Output of a DFT surrogate for known or invented materials (not first-principles results).

Calculations on a film of AgScO$_{2}$(0001) [R-3m] on SnO$_{2}$(101) [P4$_{2}$/mnm] with ML-r2SCAN+rVV10 with HSE06 band edges yield a valence band offset ΔE$_{v}$ (positive if lower in the substrate) of 2.32 eV.
Calculations on P213 FeSi(100) on P63mc MgTe(11-20) with ML-r2SCAN+rVV10 with HSE06 band edges yield a valence band offset ΔE$_{v}$ (positive if lower in the substrate) of 0.75 eV.